Machine-learning estimates, not calculations

1. diamond cubic Si, Ge_Si-Li_Si pair: ML-estimated HSE06 fixed-charge binding energy for Ge_Si(0) + Li_Si(-1) → Ge_Si–Li_Si(-1) 0.26 eV
2. zinc-blende GaAs in F-43m, Cl on As's site next to interstitial Be: estimated HSE06 pair binding energy at total charge +2 0.74 eV
3. wurtzite AlN, Ca on Al's site next to Fe on Al's site: surrogate HSE06 equilibrium binding energy at mid-gap 0.16 eV
4. alpha-quartz SiO2 in P3221, vacant silicon site beside a Sn_Si substitution: ML-predicted HSE06 binding energy at E_F = the valence band's top 2.55 eV
5. wurtzite GaN, Ba_Ga-S_N complex: ML-estimated HSE06 complex binding energy for total charge 0 0.52 eV
6. beta-Si3N4, nearest-neighbour configuration of C occupying one N site and the S-on-N substitution: ML-predicted HSE06 complex binding energy, C_N(+1) + S_N(+1) → C_N–S_N(+2) -0.28 eV
7. HfO2 in Pca21, Ag on Hf's site next to interstitial Co: ML-predicted HSE06 binding energy of the neutral pair 7.01 eV
8. tetragonal ZrO2, W atom at an interstitial site [+2]: surrogate HSE06 diffusion barrier 2.3 eV